1. interface of PbTi0.25Sn0.75O3 with SrHfO3, (001) orientation, at the in-plane lattice constant of PbZr0.25Ge0.75O3: an ML model of a dielectric-dependent hybrid+SOC (remark: this method failed a lab check) valence band step from the second layer to the first layer 1.01 eV
2. hexagonal Zr2InN(0001) grown on tetragonal CuInS2(110), coincidence cell 2: ML-r2SCAN+rVV10 (remark: this method failed a lab check) W_sep 3.09 J/m2
3. amorphous Zr0.6Ga0.4O1.8 on monolayer WS2: ML-r2SCAN with hybrid band edges (remark: a learned potential made the glass; this method failed a lab check) conduction band offset (insulator relative to the semiconductor) 1.25 eV
4. ordered Cd0.5Zn0.5Se (space group R3m), zinc interstitial migration, ion charge: 2, path: the easiest: ML-HSE06 on a learned potential's paths migration energy barrier 0.75 eV
5. Li4SiO4 (space group P4_2/n), at 300 K: ML-r2SCAN isotopically pure lattice thermal conductivity 7.8 W/m·K
6. NbGe5 (space group P-1), (0001) surface: ML-RPBE hydrogen adsorption energy calculated with the RPBE functional 0.06 eV
7. NaB7PO2N7F2 (space group P-1), fluorine vacancy defect: ML-HSE06 (remark: further charges may be stable) acceptor ionization energy (-/0) 4.37 eV
8. amorphous Si0.7B0.3O1.85 on 4H-SiC: ML-r2SCAN with hybrid band edges (remark: a learned potential made the glass; this method failed a lab check) conduction band offset (insulator relative to the semiconductor) 3.39 eV
9. amorphous Ge55Si12Te26S7: ML-r2SCAN (remark: a learned potential made the glass) static dielectric constant 21.4
10. cubic YbPd(111) contact to orthorhombic NaAlF4(010): ML-r2SCAN+rVV10 with HSE06 band edges (remark: this method failed a lab check) electron barrier height 1.34 eV
11. NaIrB (space group P4/nmm): ML-r2SCAN bulk resistivity at room temperature 14.7 μΩ·cm
12. Ca3Co(SeO3)4 (space group I4_1/a): ML-HSE06 predicted band-gap energy 4.83 eV